Neural-network predictions for materials that may not exist:

ML-HSE06 + spin-orbit coupling run on Si₁₋ₓGeₓ (x = 0.75)/Si₁₋ₓGeₓ (x = 0.4375) interface, strained to Ge (110) (remark: this method failed a lab check) finished: ΔEc (second layer relative to the first layer) = -0.2 eV
ML-r2SCAN run on CaRhCF (space group P2/m, #10) finished: enthalpy of formation = -1.6 eV/atom
ML-r2SCAN run on Sr₃Ga₄Sn₂ (space group C2/m, #12) finished: Drude plasma energy ħΩ_p = 2.6 eV
ML-HSE06 + spin-orbit coupling run on In0.375Ga0.625As0.0625Sb0.9375/In0.1875Ga0.8125As0.125Sb0.875 on In0.125Al0.875Sb(001) (remark: this method failed a lab check) finished: ΔEc (second layer relative to the first layer) = -0.1 eV
ML-r2SCAN run on crystalline Cd deposited on a-ZrO₂, interfacial oxygen 4.5 nm⁻² (remark: a learned potential made the glass; this method failed a lab check) finished: gate electrode EWF = 4.9 eV
ML-r2SCAN run on RhGe₇ (space group Fm3̄m, #225) finished: enthalpy of formation = 0.1 eV/atom
ML-r2SCAN run on nickel containing dissolved lanthanum at 400 kelvin finished: free energy of solute segregation to grain boundaries = -2.2 eV
ML-r2SCAN run on CaNiZn (space group C2/m, #12), nickel–zinc anti-site defect pair, charge: 0 finished: energy cost of swapping two nearby atoms = 0.4 eV
ML-r²SCAN+U run on Sr₂MnO₃Br (space group P4/nmm, #129) finished: predicted bandgap = 0.2 eV
an ML model of the study of adsorption in HSE06+D4 (starting from r²SCAN's structures) run on SrRh₂Ge₂(110) slab (space group I4/mmm, #139) finished: adsorption energy ΔE_F calculated with HSE06+D4 = -1.6 eV
ML-r2SCAN run on PrTmH₂SO (space group P1, #1), temperature: 300 K finished: kL (no isotope scattering) = 10 W/m-K
ML-r²SCAN+rVV10 with HSE06 band edges run on K(110) in contact with 4H-structured SiC(101̄0) finished: ΦBn = 1.6 eV
ML-r²SCAN+rVV10 run on non-crystalline In-Ge-Ga-O (cation ratio In:Ge:Ga = 52:31:17) (remark: a learned potential made the glass) finished: E = 98 GPa
ML-HSE06, on the structure from r²SCAN run on SrLaBeRuO₆ (space group Pc, #7) finished: ε_inf = 5.4
an ML model of a learned potential run on amorphous Si64Ta24Al12 oxynitride with 19% N finished: density = 3.8 g/cm³
ML-r2SCAN run on SrAuAs (space group P3m1) finished: Drude plasma energy ħΩ_p = 1.6 eV
ML-r2SCAN run on Sr₃Y₈Mg₃In₁₁Ag₆ (space group Pm, #6) finished: shear modulus = 31 GPa
ML-HSE06 run on Cu₂Ga₂Se₃Te (space group Pmm2, #25) finished: ε_inf = 8
ML-r²SCAN with HSE06 band edges run on BeSiAsP (space group I2₁2₁2₁, #24), Al-on-Be substitution (remark: further charges may be stable) finished: (+1/0) thermodynamic transition level above the valence band edge = 1.5 eV
ML-PBEsol run on Ca₂Au (space group C2/m, #12) finished: room-temperature resistivity = 21 μΩ cm
ML-HSE06, on the structure from r²SCAN+U+rVV10 run on Be2BiB4AsO11 (space group Pc) finished: ε_inf = 3.4
ML-DD-RSH-CAM run on SiSe₂ (silicon(IV) selenide) (space group Ibam, #72), P-on-Se substitution (remark: further charges may be stable) finished: (0/-1) thermodynamic transition level above the valence band edge = 1.9 eV
ML-PBEsol run on La8AlSn15Rh21 (space group P6/mmm) finished: room-temperature resistivity = 44 μΩ cm
an ML model of a dielectric-dependent hybrid + spin-orbit coupling run on Ca₀.₅Pb₀.₅Zr₀.₅Hf₀.₅O₃/Ba₀.₅Sr₀.₅Zr₀.₂₅Hf₀.₇₅O₃ interface, strained to YScO₃ (001) (remark: this method failed a lab check) finished: ΔEv (first layer relative to the second layer) = 1.6 eV